{"compound": "NaAlV3O8", "space_group": "R-3m", "method": "ML-r2SCAN+U", "remark": "without LO-TO splitting", "highest zone-center phonon frequency [cm⁻¹]": 902}